Approximate values: calculated results with some random noise added.

The predicted segregation energy per defect for a Σ = 9 (221) grain boundary in Co with solute N in interstitial void 1, using approximate r²SCAN (VASP), is about -0.93 eV.
Result for a Σ5(310) grain boundary in molybdenum with one sulfur atom in interstice 1 and another replacing the host atom at the tight site, approximate r²SCAN level, segregation energy per defect: -2.02 eV.
Entry for a Σ5(310) grain boundary in tungsten with carbon segregated to interstitial site 1: approximate r²SCAN (Ansatz, on a learned potential's structure, coarse mesh) segregation energy per defect = -2.65 eV.
We consider the W Σ3(112) grain boundary with Si substituted at the tight site, for which the approximate r²SCAN (Ansatz, on a learned potential's structure, mesh ang: 24, spin orbit: True) segregation energy per defect is -0.6 eV.
The table lists the approximate r²SCAN (Ansatz, on a learned potential's structure, mesh ang: 32) segregation energy per defect for the O-doped Cu Σ27(115) grain boundary (interstitial site 1) as about -1.08 eV.
Here the segregation energy per defect for a Σ5(310) grain boundary in iridium with sulfur segregated to interstitial site 1 is given by approximate r²SCAN as -1.66 eV.
For a system consisting of a Σ3(110) twist grain boundary in Cu with S substituted at the loose site, the approximate r²SCAN segregation energy per defect is -0.7 eV.
